Task: estimate the ML-r²SCAN result for Cs1 O12 P3 Zr2 in R-3c.
Answer: predicted band gap 5.17 eV

Q: What does ML-r²SCAN give for an amorphous SiO$_2$/HfO$_2$ stack with an oxide layer whose cations are 75% tellurium and 25% boron (remark: a learned potential made the glass; this method failed a lab check; the HfO2 is largely crystalline)?
A: The threshold shift is -0.861 V.

Task: estimate the ML-r²SCAN result for a neutral Al vacancy in CdAl4B7 in P-3m1 (Al-rich).
Answer: formation energy 0.44 eV

Q: What does ML-HSE06 + SOC give for the junction between indium phosphide and In$_{0.875}$Ga$_{0.125}$As$_{0.3125}$P$_{0.6875}$, (001) orientation, at the in-plane lattice constant of GaAs (remark: this method failed a lab check)?
A: The electron barrier from the first layer into the second is -0.11 eV.